Machine-learning estimates, not calculations

Pnma NiSi(011) on top of P4/mmm CoPt(001) by ML-predicted r2SCAN+rVV10 → work of separation per unit area 3.69 J m⁻²
P6/mmm NbB2(0001) on top of R-3m Ti5Al2C3(0001) by ML-predicted r2SCAN+rVV10 → work of separation per unit area 7.45 J m⁻²